orthorhombic BaY₂NiO₅ (barium yttrium nickel oxide) (Immm, orthorhombic); ML-r²SCAN+U; ZPE: 53.7 meV per atom
tetragonal Cs₂MgI₂Br₂ (P4/nmm, tetragonal); ML-DFT-r2SCAN; ZPE: 16.4 meV per atom
tetragonal Na₂ZnNiO₄ (sodium zinc nickel oxide) (P4₁22, tetragonal); ML-DFT-r2SCAN; ZPE: 64.7 meV per atom
Ce2MgNi3Sn2O12 (P21/c); ML-r²SCAN+U; ZPE: 62.3 meV per atom